# Learned estimates of DFT results

When IrO2 on ZnTe(001) is calculated with ML-r2SCAN with HSE06 band edges (remark: this method failed a lab check), the n-SBH is 1.83 eV. When the amorphous hafnium silicate/Ba3W interface is calculated with ML-r2SCAN (remark: a learned potential made the glass; this method failed a lab check), the Φm,eff is 3.60 eV.